Predictions of a model fitted to DFT for possibly hypothetical materials.

When Si0.75Ge0.125Sn0.125/Si0.34375Ge0.65625 on Si(110) is calculated with ML-HSE06 with spin–orbit coupling (remark: this method failed a lab check), the electron barrier from the first layer into the second is 0.32 eV. We ran ML-HSE06 with spin–orbit coupling on the interface of Al<sub>0.75</sub>Ga<sub>0.25</sub>P<sub>0.625</sub>Sb<sub>0.375</sub> with GaAs<sub>1−x</sub>P<sub>x</sub> (x = 0.0625), coherently strained to (110)-oriented Si<sub>0.5625</sub>Ge<sub>0.4375</sub> (remark: this method failed a lab check) and found that its electron barrier from the first layer into the second is 0.32 eV. When the interface of In<sub>x</sub>Al<sub>1−x</sub>Sb (x = 0.0625) with In<sub>0.125</sub>Ga<sub>0.875</sub>As<sub>0.125</sub>Sb<sub>0.875</sub>, coherently strained to (001)-oriented InP is calculated with ML-HSE06 with spin–orbit coupling (remark: this method failed a lab check), the electron barrier from the first layer into the second is -0.14 eV. We ran ML-HSE06 with spin–orbit coupling on the interface of Hg<sub>0.3125</sub>Zn<sub>0.4375</sub>Cd<sub>0.25</sub>Se<sub>0.625</sub>Te<sub>0.375</sub> with In<sub>0.3125</sub>Ga<sub>0.6875</sub>As<sub>0.25</sub>Sb<sub>0.75</sub>, coherently strained to (001)-oriented AlSb (remark: this method failed a lab check) and found that its electron barrier from the first layer into the second is 0.15 eV. We ran ML-HSE06 with spin–orbit coupling on the interface of In<sub>0.125</sub>Ga<sub>0.875</sub>As<sub>0.25</sub>Sb<sub>0.75</sub> with In<sub>0.125</sub>Ga<sub>0.875</sub>As<sub>0.125</sub>Sb<sub>0.875</sub>, coherently strained to (001)-oriented AlAs (remark: this method failed a lab check) and found that its electron barrier from the first layer into the second is -0.01 eV. We ran ML-HSE06 with spin–orbit coupling on the interface of Hg<sub>0.1875</sub>Zn<sub>0.6875</sub>Cd<sub>0.125</sub>Se with Si<sub>1−x</sub>Ge<sub>x</sub> (x = 0.28125), coherently strained to (001)-oriented Si (remark: this method failed a lab check) and found that its electron barrier from the first layer into the second is 0.16 eV. When In0.1875Al0.125Ga0.6875As/In0.375Ga0.625P on GaAs(001) is calculated with ML-HSE06 with spin–orbit coupling (remark: this method failed a lab check), the electron barrier from the first layer into the second is 0.29 eV. When the interface of Al<sub>0.5</sub>Ga<sub>0.5</sub>As<sub>0.75</sub>P<sub>0.25</sub> with Al<sub>0.5625</sub>Ga<sub>0.4375</sub>As<sub>0.4375</sub>P<sub>0.5625</sub>, coherently strained to (001)-oriented GaAs is calculated with ML-HSE06 with spin–orbit coupling (remark: this method failed a lab check), the electron barrier from the first layer into the second is -0.18 eV.